Predictions of a model fitted to DFT for possibly hypothetical materials:

crystal & method & remark & density [g/cm³] \\
\hline
amorphous Si$_{0.85}$Ge$_{0.08}$Sn$_{0.07}$O$_{2}$ & ML-r2SCAN+rVV10 & a learned potential made the glass & 2.59 \\
amorphous Ga64In26Si10 oxide & ML-r2SCAN+rVV10 & a learned potential made the glass & 5.38 \\
amorphous La50C29Cu17Sr4 oxide & ML-r2SCAN+rVV10 & a learned potential made the glass & 5.58 \\
amorphous Al$_{0.49}$Mg$_{0.25}$Zr$_{0.15}$Pb$_{0.11}$O$_{1.395}$ & ML-r2SCAN+rVV10 & a learned potential made the glass & 4.31 \\
amorphous Co$_{55}$Hf$_{19}$Ni$_{7}$P$_{19}$ & ML-r2SCAN meta-GGA & a learned potential made the glass & 10.06 \\
amorphous Si$_{0.97}$Zn$_{0.03}$O$_{x}$N$_{y}$ (N/(N+O) = 0.4) & ML-r2SCAN+rVV10 & a learned potential made the glass & 2.68 \\
non-crystalline 81TiO$_2$–19Al$_2$O$_3$ (mol%) & ML-r2SCAN+rVV10 & a learned potential made the glass & 3.72 \\
amorphous Cu$_{71}$Ni$_{15}$Ta$_{9}$Zr$_{5}$ & ML-r2SCAN meta-GGA & a learned potential made the glass & 9.88 \\
amorphous La37Al25Hf24Zr14 oxide & ML-r2SCAN+rVV10 & a learned potential made the glass & 6.30 \\
amorphous Nb$_{0.68}$Mg$_{0.32}$O$_{2.02}$ & ML-r2SCAN+rVV10 & a learned potential made the glass & 4.33 \\
amorphous N$_{7}$Ni$_{56}$Si$_{7}$W$_{30}$ & ML-r2SCAN meta-GGA & a learned potential made the glass & 12.62 \\
amorphous Si$_{0.97}$Ca$_{0.03}$O$_{x}$N$_{y}$ (N/(N+O) = 0.07) & ML-r2SCAN+rVV10 & a learned potential made the glass & 2.32 \\
amorphous Fe79B16Co5 & ML-r2SCAN meta-GGA & a learned potential made the glass & 7.47 \\
amorphous As14Sb20Zr13Se53 & ML-r2SCAN+rVV10 & a learned potential made the glass & 5.07 \\
amorphous B$_{11}$Ni$_{80}$Ta$_{9}$ & ML-r2SCAN meta-GGA & a learned potential made the glass & 10.03 \\
amorphous Zn$_{0.66}$Si$_{0.34}$O$_{1.34}$ & ML-r2SCAN+rVV10 & a learned potential made the glass & 4.21 \\
amorphous Zr54Lu33Y8Hf5 oxynitride with 64% N & ML-r2SCAN+rVV10 & a learned potential made the glass & 7.04 \\
amorphous B$_{12}$Fe$_{75}$P$_{11}$Si$_{2}$ & ML-r2SCAN meta-GGA & a learned potential made the glass & 7.09 \\
amorphous Hf$_{0.75}$Sr$_{0.16}$Zr$_{0.09}$O$_{1.84}$ & ML-r2SCAN+rVV10 & a learned potential made the glass & 8.23 \\
amorphous Al60Zr26Si9Ta5 oxide & ML-r2SCAN+rVV10 & a learned potential made the glass & 4.12 \\
amorphous Hf84Mg9Al7 oxynitride with 48% N & ML-r2SCAN+rVV10 & a learned potential made the glass & 9.28 \\
amorphous Hf66Si25Zr9 oxide & ML-r2SCAN+rVV10 & a learned potential made the glass & 7.27 \\
amorphous Si$_{0.79}$Zr$_{0.16}$P$_{0.05}$O$_{2.025}$ & ML-r2SCAN+rVV10 & a learned potential made the glass & 2.63 \\
amorphous Al$_{0.45}$Nb$_{0.29}$Si$_{0.26}$O$_{1.92}$ & ML-r2SCAN+rVV10 & a learned potential made the glass & 3.34 \\
amorphous Zn92Mo8 oxide & ML-r2SCAN+rVV10 & a learned potential made the glass & 5.68 \\
amorphous B81W19 oxide & ML-r2SCAN+rVV10 & a learned potential made the glass & 3.11 \\
amorphous Ge$_{27}$Se$_{38}$Te$_{22}$W$_{13}$ & ML-r2SCAN+rVV10 & a learned potential made the glass & 5.46 \\
amorphous Ni54Co46 oxynitride with 58% N & ML-r2SCAN+rVV10 & a learned potential made the glass & 5.89 \\
amorphous Si$_{0.85}$P$_{0.08}$Zr$_{0.07}$O$_{2.04}$ & ML-r2SCAN+rVV10 & a learned potential made the glass & 2.40 \\
amorphous In$_{0.77}$Ga$_{0.12}$Sn$_{0.11}$O$_{1.555}$ & ML-r2SCAN+rVV10 & a learned potential made the glass & 6.70 \\
amorphous Al$_{0.63}$Ta$_{0.29}$B$_{0.08}$O$_{1.79}$ & ML-r2SCAN+rVV10 & a learned potential made the glass & 4.98 \\
amorphous Si$_{0.61}$B$_{0.23}$Zn$_{0.1}$Ca$_{0.06}$O$_{1.725}$ & ML-r2SCAN+rVV10 & a learned potential made the glass & 2.42 \\